Formula, Symmetry, Functional, Predicted E_gap [eV]
cubic Hg3RaF8, "Pm-3m, cubic", ML-hybrid DFT (HSE06), 3.3
rhombohedral In7GaSeS7, "R3m, rhombohedral", ML-G0W0 with spin-orbit coupling, 2.0